Machine-learning estimates, not calculations

We ran surrogate r2SCAN+rVV10 on the K(110)–BaO-terminated BaTiO3(001) interface (remark: this method failed a lab check: a work of adhesion's change between two substrates) and found that its interface separation energy is 0.22 J m⁻².
When P63/mmc MnAs(10-10) on Fm-3m Ir(110) is calculated with surrogate r2SCAN+rVV10, the work of separation per unit area is 3.78 J m⁻².
We ran surrogate r2SCAN+rVV10 on B2 TiRe(110) grown on cubic ZrIr3(110) and found that its work of separation per unit area is 5.86 J m⁻².
When I4/mcm Mo5Si3(101) on I4/mcm Nb5Si3(101) is calculated with surrogate r2SCAN+rVV10, the work of separation per unit area is 5.73 J m⁻².